Estimates for ideal, clean interfaces

With ML-r2SCAN+rVV10, we obtain for a P6/mmm YB2(10-11)/Fm-3m ZrC(100) junction a work of separation W_sep of 2.28 J/m^2. Calculations on a Pnma HfSi(001)/P6_3/mmc Os(10-11) junction with ML-r2SCAN+rVV10 yield a work of separation W_sep of 4.61 J/m^2. With ML-r2SCAN+rVV10, we obtain for a P4/nmm HfSiS(001)/Pnma CaTiO3(010) junction (remark: this method failed a lab check: work of separation) a work of separation W_sep of 0.46 J/m^2. With ML-r2SCAN+rVV10, we obtain for CuAu(101) on Si3N4(0001) (β-silicon nitride structure) (remark: this method failed its lab check) a work of separation W_sep of 1.31 J/m^2. With ML-r2SCAN+rVV10, we obtain for a Fm-3m TiC(100)/C2/m Zn2V2O7(021) junction (remark: this method failed a lab check: work of separation) a work of separation W_sep of 0.72 J/m^2. Calculations on I4/mcm W2B(001) on Fm-3m Rb2Se(110) with ML-r2SCAN+rVV10 (remark: this method failed a lab check: work of separation) yield a work of separation W_sep of 1.24 J/m^2. With ML-r2SCAN+rVV10, we obtain for a R-3m PdCoO2(0001)/P-3m1 CaMg2Sb2(0001) junction (remark: this method failed a lab check: work of separation) a work of separation W_sep of 2.76 J/m^2. Calculations on Ir(111) on BeAl2O4(101) (olivine structure) with ML-r2SCAN+rVV10 (remark: this method failed a lab check: a work of adhesion's change between two substrates) yield a work of separation W_sep of 1.27 J/m^2. With ML-r2SCAN+rVV10, we obtain for an I4/mmm In(110)/C2/m Sc2Si2O7(010) junction (remark: this method failed a lab check: work of separation) a work of separation W_sep of 0.69 J/m^2. Calculations on a F-43m NiMnSb(111)/P6/mmm HfB2(11-20) junction with ML-r2SCAN+rVV10 yield a work of separation W_sep of 3.48 J/m^2. Calculations on a P4_2/mnm MoO2(101)/I4/m Hf5Te4(110) junction with ML-r2SCAN+rVV10 yield a work of separation W_sep of 1.69 J/m^2. With ML-r2SCAN+rVV10, we obtain for a Pm-3m LuMg(100)/Fm-3m SrF2(111) junction (remark: this method failed a lab check: work of separation) a work of separation W_sep of 1.05 J/m^2. With ML-r2SCAN+rVV10, we obtain for Ba(110) on a BiOCl(001) substrate (remark: this method failed a lab check: a work of adhesion's change between two substrates) a work of separation W_sep of 0.94 J/m^2. With ML-r2SCAN+rVV10, we obtain for a P6/mmm LaCu2(10-11)/P6_3/mmc Pm(0001) junction a work of separation W_sep of 2.24 J/m^2. With ML-r2SCAN+rVV10, we obtain for Fd-3m ZrW2(111) on Pm-3m HoMg(110) a work of separation W_sep of 3.47 J/m^2. With ML-r2SCAN+rVV10, we obtain for a Fm-3m Ni(111)/I4_1md NbP(103) junction a work of separation W_sep of 3.69 J/m^2. With ML-r2SCAN+rVV10, we obtain for an Im-3m W(111)/C2/m Gd3BiO3(20-1) junction (remark: this method failed a lab check: work of separation) a work of separation W_sep of 3.11 J/m^2. With ML-r2SCAN+rVV10, we obtain for a Pm-3m MgPd(110)/Fd-3m LiGa(111) junction a work of separation W_sep of 1.33 J/m^2. Calculations on P42/n Zr3Ge(100) on Im-3m Li(100) with ML-r2SCAN+rVV10 yield a work of separation W_sep of 1.82 J/m^2. With ML-r2SCAN+rVV10, we obtain for Fm-3m GdSb(100) on I4/mcm Ba3SiO5(001) (remark: this method failed a lab check: work of separation) a work of separation W_sep of 0.81 J/m^2. Calculations on a P3_121 Te(10-10)/I-42d CuGaTe2(110) junction with ML-r2SCAN+rVV10 yield a work of separation W_sep of 0.41 J/m^2. Calculations on C2/m As2Te3(001) on Pmc21 AlGaN2(100) [wurtzite (11-20)] with ML-r2SCAN+rVV10 yield a work of separation W_sep of 0.71 J/m^2. With ML-r2SCAN+rVV10, we obtain for I41md NbP(001) on P63/mmc Zr3Al3C5(0001) a work of separation W_sep of 2.98 J/m^2. Calculations on Cu3Au(111) on a ZrSiO4(101) substrate with ML-r2SCAN+rVV10 (remark: this method failed a lab check: a work of adhesion's change between two substrates) yield a work of separation W_sep of 1.05 J/m^2. Calculations on a P-3m1 ZrTe2(0001)/Fm-3m InTe(110) junction with ML-r2SCAN+rVV10 yield a work of separation W_sep of 0.36 J/m^2. Calculations on a P4/mbm KAlF4(001)/P2/c ScTaO4(110) junction with ML-r2SCAN+rVV10 yield a work of separation W_sep of 0.44 J/m^2. With ML-r2SCAN+rVV10, we obtain for Fd-3m ZnCr2O4(110) on P-3m1 La2O3(0001) a work of separation W_sep of 1.38 J/m^2. With ML-r2SCAN+rVV10, we obtain for TiAl(101) on a HfSiO4(101) substrate (remark: this method failed a lab check: a work of adhesion's change between two substrates) a work of separation W_sep of 1.76 J/m^2. With ML-r2SCAN+rVV10, we obtain for a Fm-3m Rh(110)/P6_3/mmc Ti(10-11) junction a work of separation W_sep of 6.21 J/m^2. With ML-r2SCAN+rVV10, we obtain for CoAl(110) on a LaGaO3(120) substrate (remark: this method failed a lab check: a work of adhesion's change between two substrates) a work of separation W_sep of 1.35 J/m^2. Calculations on an I4/mmm ZrH2(101)/P4_2/mnm MoO2(100) junction with ML-r2SCAN+rVV10 yield a work of separation W_sep of 1.91 J/m^2. With ML-r2SCAN+rVV10, we obtain for an Im-3m W(100)/Fm-3m AgBr(100) junction (remark: this method failed a lab check: work of separation) a work of separation W_sep of 2 J/m^2.